Estimated by a model fitted to DFT

{"compound": "4H-SiC", "space_group": "P63mc", "system": "In on C's site next to vanadium (V, which isn't a vacancy) on C's site", "method": "surrogate HSE", "remark": "shallow levels aren't counted", "(+1/0) thermodynamic transition level below the conduction band edge [eV]": 1.8}
{"compound": "monoclinic HfO2", "space_group": "P21/c", "system": "Ti on the Hf sublattice in the first coordination shell of Nb occupying one Hf site", "method": "surrogate HSE06", "binding energy (positive if they attract) (Nb_Hf(+1) + Ti_Hf(-1) → Nb_Hf–Ti_Hf(0)) [eV]": 0.34}